Surrogate-model predictions (not simulated directly)

[ML-HSE06] triclinic C15H13BrN2 [P-1]: estimated energy band gap = 3.58 eV
[ML-r²SCAN] hexagonal SmHf4Cu6 [P-6m2], (50-52) face: surface formation energy = 1.73 J/m2
[ML-r²SCAN] Lu3Si deposited on a-ZrO2 (remark: a learned potential made the glass): unrelaxed W_sep = 4.55 J/m2
[ML-r2SCAN with HSE06 band edges] monoclinic K2ZrF6 [C2], gallium replacing zirconium, in the growth limit that most favours this defect (remark: further charges may be stable): formation energy (E_F = E_g/2) = -0.11 eV